| compound | method | mass per unit volume [g/cc] |
|---|---|---|
| amorphous As88Sc9Al3 oxide | an ML model of a learned potential | 3.50 |
| glassy SiO2–Y2O3 (73.4 mol% SiO2, 26.6 mol% Y2O3) | an ML model of a learned potential | 3.55 |